Approximate values from a learned model for materials that may not exist (not first-principles results):

a film of Cu$_3$Au(111) on BaWO$_4$(101) (scheelite type) was studied in ML-r²SCAN+rVV10 with HSE06 band edges, where its E$_c$ − E$_F$ at the interface equals 3.02 eV.